Estimates, from a fitted model

# ML-estimated temperature of fusion [K]; ML-estimated bulk modulus K [gigapascals]
CaGeSb2 | 950, 41.5
LiCs2I3 | 780, 13.1
EuIn4B | 980, 53
WEu6Br3F15 | 1200, 46.4
Pt5Ni | 1700, 268
PtPd2EuAl4 | 1600, 114
bromine monofluoride | 250, 9.6
Sb7Co3 | 1200, 108
silver arsenide | 920, 86
SnHg4S6 | 940, 39.7
K0.75Cu0.25B5.67 | 2200, 137
VTiSi | 2200, 150
Pb2Li | 670, 35.0
FeLi2P2S6 | 970, 31.6
Ir0.1Cr0.9O2 | 1800, 238
Cd2CeSi2 | 1300, 75
TiW2O8 | 1600, 79
Sb6O7 | 1000, 31.7
NdRb2Br5 | 910, 15.0
CaRb4I6 | 870, 11.7
Pd5GaC | 1300, 174
Ag3La2RbO5 | 1500, 69
orthorhombic La2Si (Pnma, orthorhombic) | 1600, 48.0
hexagonal CoI3 (P63/m, hexagonal) | 550, 13.3
AlCsSe2 | 1100, 15.8
Sc2Ge2S7 | 1300, 40.6
La2Te3F6 | 1100, 50.0
SiPtS3 | 1200, 32.3
K0.73Cs0.27Cl | 970, 17.4
AsF3S | 310, 11.0
cubic HoDy (Im-3m, cubic) | 1600, 40.1
lutetium monogermanide | 2000, 96